Values estimated by a neural network for real and hypothetical materials (not simulated directly)

With ML-r²SCAN+rVV10, we obtain for the (001) surface of orthorhombic Ba4CuGe4Au7S16 [I222] (from the bulk band edges) an ionization energy of 5.2 eV.
With ML-r²SCAN, we obtain for the (10-1) surface of monoclinic BaSrMgSO6 [P2_1/c] a surface energy of 0.9 J/m2.
Calculations on RbCuH2F8 [C2/m] (at 300 K) with ML-r²SCAN yield an isotopically pure lattice thermal conductivity of 1.0 W/(m K).
Calculations on substitutional calcium on the tin site in tetragonal ordered ZnSn0.5Si0.5As2 [I-4] with ML-r²SCAN with HSE06 band edges (remark: further charges may be stable) yield a transition level above valence band (0/-1) of 0.1 eV.